Properties predicted by machine learning for possibly hypothetical materials (not simulated directly)

crystal	functional	valence-band offset (AlInAs2 minus BaSe3) [eV]
AlInAs2 (001) [zincblende (100)]/BaSe3 (001) junction	ML-r2SCAN+rVV10 with HSE06 band edges	1.01